At the ML-r²SCAN+rVV10 level, C18H32MnN2O8P2 [P-1] shows an effective mass of holes of 29.8 m_e. According to ML-r²SCAN, Sr2IrTaO6 [P21/c] has an effective mass of holes of 2.29 m_e.